Crystal & Method & Interfacial dipole energy [eV] \\
\hline
rhombohedral CuAlO$_{2}$ (01-12) covered by orthorhombic SrZrO$_{3}$ (010) & ML-r²SCAN+rVV10 & -1.2 \\